In place of calculations or measurements, all entries below give a machine-learned model's estimate of what the named method would yield. Some random noise has been added.

Checked the ML-predicted r²SCAN interface segregation energy for antimony at a site normally held by Si at the plane of contact between vanadium digermanide and silicon(001) (remark: an idealized interface) and got about -1.0 eV.
We consider bismuth(0001) bonded to polar orthorhombic hafnia-type hafnium oxide (110) with an amount of oxygen equivalent to 0.88 ML in between (remark: this method failed a lab check: a work of adhesion's change between two substrates), for which the ML-predicted r²SCAN+rVV10 relaxed interfacial work of separation is about 1.0 J m⁻².
The value we adopt for the ML-predicted r²SCAN dopant segregation energy (best interface site relative to the semiconductor interior, negative if the interface is preferred) of a single nickel interstitial at an interface site in the TiOs/silicon(111) stack (remark: an idealized interface) is about -1.92 eV.
Our ML-predicted r²SCAN estimate of the work of separation for the platinum(111)/dinickel boride (101) interface with 12.6 hydrogen atoms per square nanometre (remark: not checked against measurements) is 2.1 J m⁻².
For Au2Ga on silicon(110) with a single manganese interstitial at the interface (remark: an idealized interface), ML-predicted r²SCAN gives the segregation energy per atom (most stable interface position minus a position inside the semiconductor) as about -0.7 eV.
Within the ML-predicted HSE06 approximation, the interstitial binding energy (relative to the existing neutral cluster and a distant neutral interstitial, positive if bound) for the W_i defect attached to the dopant-decorated vacancy Zn3V in diamond cubic elemental silicon takes the value 2.3 eV.
What does ML-predicted HSE06 give for the E<sub>b</sub> (neutral pair from neutral constituents, positive = bound) of the Si–O complex (Si<sub>O</sub>–O<sub>i</sub>) in monoclinic hafnium oxide (P2<sub>1</sub>/c)? 4.53 eV.
Estimated separation energy per unit area (after relaxation, impurity kept on the side that minimizes the energy) for titanium nitride (001) on zinc blende-type silicon carbide (110) with 0.29 ML of chlorine trapped beneath the film (remark: not checked against measurements) (ML-predicted r²SCAN): 0.4 J m⁻².
In the case of an overlayer of titanium(0001) on scandium nitride (001) with fluorine at a dose of 6.0e14 cm^-2 at the buried interface (remark: not checked against measurements), the relaxed interfacial work of separation from ML-predicted r²SCAN is 1.58 J m⁻².
According to ML-predicted r²SCAN+rVV10, the work of separation after relaxation for gallium(010) on tungsten disilicide (101) with a sheet density of 1.2e15 oxygen atoms per cm² trapped beneath the film (remark: this method has passed no lab check, and failed one on pairs that react) equals 1.02 J m⁻².
The predicted association energy for neutral pair from neutral constituents (isolated defects minus complex) for a vacancy–Ni defect pair (V(O)–Ni(i)) in m-hafnium oxide, using ML-predicted HSE06, is 1.75 eV.
Here the complex binding energy for neutral pair from neutral constituents (isolated defects minus complex) for the V_Si–Ni_Si center in zinc-blende Si0.5Ge0.5 (F-43m, atomically ordered alloy) is given by ML-predicted HSE06 as about 0.5 eV.
The ML-predicted HSE06 result for the association energy (energy released on pairing) for neutral pair from neutral constituents of Cr on Ge's site next to interstitial Co in zinc-blende SiGe (F-43m, an ordered alloy) is about 1.8 eV.
